Estimates, from a fitted model

# ML-estimated Vickers hardness [GPa]; ML-estimated polycrystalline shear modulus [GPa]; ML-estimated volume per atom [Å³ per atom]; ML-estimated compression modulus [GPa]
Co0.97Ta1.03FeGe: 8.8, 78, 13.05, 220
La3Tb2 (P42/mnm, no. 136): 0.59, 16, 35.0, 32
GdGa3Pd: 3.75, 43, 18.30, 90
Nb8Ni7Ta: 9.7, 90, 14.70, 210
PbSn4Te3 (I4/mcm, no. 140): 0.95, 18, 31.0, 38
TiNi0.8Gd0.2Sn: 5.5, 60, 18.27, 110
CuSb3Se7Sn: 1.37, 16, 25.8, 35
Co2SnTm: 6.2, 61, 16.21, 130